Estimates, from a fitted model

# ML-estimated Debye temperature Θ_D [kelvin]; ML-estimated heat of formation [eV/at.]; ML-estimated atomic volume [Å³/atom]
CaFe2OSe2 is 260 -1.3 19.39
Sn0.8Te0.9Pb0.2Se0.1 is 190 -0.32 31.7
B1.94Mo5P1.06 is 500 -0.43 12.31
Li2Sn is 300 -0.39 18.40
GeOs2Al is 360 -0.27 13.57
Rb2Os2O7 [Fd-3m, cubic] is 280 -1.4 15.35
Sc2Pd is 280 -0.69 20.3
RbC6I4O2 [P212121, orthorhombic] is 140 -0.20 24.4
O11Ge3 is 300 -0.9 14.83
La2BPd6 is 240 -0.78 16.87
Ho26In9Ir8 is 200 -0.72 25.0
Ce2Ti3O9 is 500 -3.6 12.39
CuAl0.75In0.25Se2 is 260 -0.71 22.3
LiTmGeO4 is 450 -2.9 12.05
Bi5Cu6Sr2 is 180 -0.24 22.8
MoSb2Se is 250 -0.30 22.7
CsBe2As2 is 300 -0.46 21.7
Gd3Co3.29Al0.71 is 240 -0.26 19.17
Ba2Ti2As2OF2 is 270 -2.6 19.55
TaCo2Te3 is 190 -0.33 21.6
BaSrCu2Se2S2 is 240 -1.3 23.4
Sr2InO4 is 380 -2.6 15.16
Ce3(B3Ru4)2 is 350 -0.54 13.25
CaSiPd2 is 260 -0.8 18.21